Approximate values from a learned model for materials that may not exist:

According to ML-r2SCAN+rVV10, H13C24Cl7 [Immm] has a mean electron effective mass of 1.90 electron masses.